Surrogate-model predictions

Within ML-predicted HSE06, Mn on Hf's site next to Nb on Hf's site in monoclinic HfO2 in P21/c is found to have an Eb (> 0 is attractive) for Mn_{Hf}• + Nb_{Hf}• → (Mn_{Hf}–Nb_{Hf})•• of -0.08 eV. Interstitial H next to interstitial Li in monoclinic ZrO2 in P21/c was studied in ML-HSE06, where its Eb (> 0 is attractive) for Hᵢ• + Liᵢ• → (Hᵢ–Liᵢ)•• equals -0.04 eV.